compound  method  remark  work of separation per unit area [J m-2]
film of P6₃/mmc BN(0001) on Immm Sr₂PdO₃(001)  ML-r2SCAN+rVV10  this method failed a lab check  0.4
R-3m NaLuS2(0001) on Pnma CaSc2O4(100)  ML-r2SCAN+rVV10  this method failed a lab check  1.0
film of Fm-3m ScS(100) on Pa-3 SrN₂O₆(100)  ML-r2SCAN+rVV10  this method failed a lab check  1.9
P-3m1 HfS2(0001) on P61 In2Se3(10-10)  ML-r2SCAN+rVV10  this method failed a lab check  0.2
P63/mmc Lu(0001) on Fm-3m Ir(111)  ML-r2SCAN+rVV10  this method failed a lab check  5.3
film of P2₁/m ZrS₃(001) on I4₁/amd TiO₂(112)  ML-r2SCAN+rVV10  this method failed a lab check  0.3
film of Cmcm ScGe(111) on P6₃/mmc Hf(0001)  ML-r2SCAN+rVV10  this method failed a lab check  3.2
film of I4/mmm Ba₂PbO₄(001) on P4₂/mnm MoO₂(001)  ML-r2SCAN+rVV10  this method failed a lab check  1.8
Pm-3m ZrRu(110) on P4/n SrBr2(110)  ML-r2SCAN+rVV10  this method failed a lab check  0.8
film of R-3m Y₂C(0001) on I4/mmm WSi₂(110), coincidence cell 2  ML-r2SCAN+rVV10  this method failed a lab check  3.0
R3c LiTaO3(11-20) on C2/m Ga2O3(100)  ML-r2SCAN+rVV10  this method failed a lab check  1.5
film of I4/mcm Ta₂Si(101) on I-42m Cu₂HgSiTe₄(110), coincidence cell 3  ML-r2SCAN+rVV10  this method failed a lab check  2.2
film of Im-3m Na(110) on Pnma LaScO₃(001)  ML-r2SCAN+rVV10  this method failed a lab check  0.7
film of P6₃/mmc Ru(0001) on P-3m1 CaZn₂As₂(10-11)  ML-r2SCAN+rVV10  this method failed a lab check  2.0
film of Pna2₁ ZnGeN₂(010) on P-3m1 Mg₃Nb₆O₁₁(11-20)  ML-r2SCAN+rVV10  this method failed a lab check  2.2
film of Im-3m Na(110) on P2₁/c Bi₂O₃(010)  ML-r2SCAN+rVV10  this method failed a lab check  0.9
film of Pnnm FeSe₂(010) on Fm-3m CoSi₂(111)  ML-r2SCAN+rVV10  this method failed a lab check  1.6
film of Fd-3m Si(111) on R-3m LaCuO₂(01-12)  ML-r2SCAN+rVV10  this method failed a lab check  1.7
film of P-1 HfZrO₄(101) [baddeleyite (-101)] on I-43d Bi₄Ge₃O₁₂(100)  ML-r2SCAN+rVV10  this method failed a lab check  1.5
Cmcm TiSi2(021) on P4/nmm CaHI(001)  ML-r2SCAN+rVV10  this method failed a lab check  0.2
C2/m CuAl(001) on Fd-3m Si(110)  ML-r2SCAN+rVV10  this method failed a lab check  2.5
Fm-3m RbI(100) on R-3m RbLuS2(0001)  ML-r2SCAN+rVV10  this method failed a lab check  0.2
R-3m B6P(0001) on I41/a SrAu2O4(100)  ML-r2SCAN+rVV10  this method failed a lab check  5.2
film of C2/c Y₂SiO₅(10-1) on Pm-3m SrZrO₃(100), coincidence cell 2  ML-r2SCAN+rVV10  this method failed a lab check  1.6
film of I4/mmm TaNi₂(110) on Im-3m V(110)  ML-r2SCAN+rVV10  this method failed a lab check  5.4
R-3m CaCN2(11-20) on P63/mmc La(0001)  ML-r2SCAN+rVV10  this method failed a lab check  1.2
film of P-4m2 InGaP₂(001) [zincblende (100)] on I-42d AgAlSe₂(103)  ML-r2SCAN+rVV10  this method failed a lab check  1.1
film of Pm-3m ZrRh₃(100) on Fm-3m ZrO₂(111)  ML-r2SCAN+rVV10  this method failed a lab check  2.0
film of Fm-3m Li₂S(110) on P-1 Ca₂V₂O₇(100)  ML-r2SCAN+rVV10  this method failed a lab check  0.8
film of Pm-3n W(100) on P4/nmm LaCuOSe(102)  ML-r2SCAN+rVV10  this method failed a lab check  2.4
film of Fm-3m PbSe(100) on F-43m InAs(100)  ML-r2SCAN+rVV10  this method failed a lab check  0.7
Fm-3m KBr(100) on R-3m SrCN2(01-12)  ML-r2SCAN+rVV10  this method failed a lab check  0.4